Estimated by a model fitted to DFT

| crystal | method | remark | result |
|---|---|---|---|
| AlTaO4(001) (Pbcn) deposited on BaAgP(10-12) (P6_3/mmc) | estimated r2SCAN+rVV10 | - | work of interfacial separation 1.16 J/m² |
| CoPt(101) (P4/mmm) deposited on Li(110) (Im-3m) | estimated r2SCAN+rVV10 | - | work of interfacial separation 2.69 J/m² |
| ThCl4(001) (I4_1/amd) deposited on Cu2HgSiTe4(001) (I-42m) | estimated r2SCAN+rVV10 | - | work of interfacial separation 0.3 J/m² |
| ScNiSb(110) (F-43m) deposited on BaMgF4(010) (Cmc2_1) | estimated r2SCAN+rVV10 | - | work of interfacial separation 0.86 J/m² |
| Ca2PI(10-14) (R-3m) deposited on Mg2Si(110) (Fm-3m) | estimated r2SCAN+rVV10 | - | work of interfacial separation 0.9 J/m² |
| Pnma TiSi(001) on Fm-3m DyH2(111) | estimated r2SCAN+rVV10 | - | work of interfacial separation 2.21 J/m² |
| Ir(110) (Fm-3m) deposited on MoO2(100) (P4_2/mnm) | estimated r2SCAN+rVV10 | - | work of interfacial separation 2.74 J/m² |
| film of Re(0001) on OsO2(101) | estimated r2SCAN+rVV10 | this method has passed no lab check, and failed one on pairs that react | work of separation (WoS) 3.64 J/m² |